Machine-learning estimates, not calculations

| Compound | Space group | System | Theory | Binding energy of the complex (EF at the CBM, positive means attraction) [eV] |
|---|---|---|---|---|
| monoclinic hafnia | P2_1/c | N–N defect pair (N_O–N_i) | ML-HSE06 hybrid DFT | -0.56 |